Machine-learning estimates, not calculations

Se on O's site next to interstitial Na in monoclinic HfO2 (P21/c) was studied in ML-HSE06 (remark: shallow levels aren't counted), where its thermodynamic charge transition level (+7/+5) from the valence band equals 0.53 eV.